Estimates for ideal, clean interfaces

formula & functional & remark & W$_{sep}$ [J m-2] \\
\hline
Pnma IrSi(010)/P6$_{3}$mc ZnO(0001)A & ML-r²SCAN+rVV10 & this method failed a lab check: work of separation & 2.77 \\
P63/mmc Ti3AlC2(0001) on Pnma Sr2Si(100) & ML-r²SCAN+rVV10 & this method failed a lab check: work of separation & 1.84 \\
Pm$\bar{3}$m ZrRu(110)/R$\bar{3}$m Y$_{2}$C(0001) & ML-r²SCAN+rVV10 & - & 2.78 \\
I4/mmm In(001)/Pm$\bar{3}$m RbCaF$_{3}$(100) & ML-r²SCAN+rVV10 & this method failed a lab check: work of separation & 0.3 \\
Pm$\bar{3}$m NbO(100)/Fd$\bar{3}$m Fe$_{3}$O$_{4}$(111) & ML-r²SCAN+rVV10 & - & 2.77 \\
Im$\bar{3}$m W(110)/P$\bar{3}$m1 Ta$_{2}$C(10$\bar{1}$0) & ML-r²SCAN+rVV10 & - & 6.56 \\
P6$_{3}$/mmc Sm(0001)/P6$_{3}$/mmc Zr$_{2}$InN(10$\bar{1}$0) & ML-r²SCAN+rVV10 & - & 1.97 \\
I41/amd WB(001) on Fm-3m HoS(100) & ML-r²SCAN+rVV10 & - & 2.01 \\
Cmcm AgCuS(010)/P2$_{1}$/c Ca$_{3}$WO$_{6}$(001) & ML-r²SCAN+rVV10 & - & 0.86 \\
R-3m Sb(0001) on P4/mmm MnGa(001) & ML-r²SCAN+rVV10 & - & 1.72 \\
Fm$\bar{3}$m KBr(110)/P2$_{1}$/m HfSe$_{3}$(10$\bar{1}$) & ML-r²SCAN+rVV10 & - & 0.26 \\
Im$\bar{3}$m Na(110)/Fd$\bar{3}$m Ge(110) & ML-r²SCAN+rVV10 & this method failed a lab check: work of separation & 1.65 \\
Im$\bar{3}$m W(110)/Ama2 Sr$_{2}$GeSe$_{4}$(010) & ML-r²SCAN+rVV10 & this method failed a lab check: work of separation & 1.73 \\
P-31m Ta2N(0001) on Pm-3m YZn(110) & ML-r²SCAN+rVV10 & - & 3.59 \\
P$\bar{3}$m1 HfTe$_{2}$(0001)/I4/mmm In(101) & ML-r²SCAN+rVV10 & - & 0.46 \\
Pnma Ir2Si(001) on P-3m1 Ta2C(10-10) & ML-r²SCAN+rVV10 & - & 5.48 \\